Machine-learning estimates, not calculations

* monoclinic Ga2O3, C_i-Sr_Ga pair: estimated HSE06 hybrid DFT (remark: shallow levels aren't counted) donor level (+/0) above Ev 2.84 eV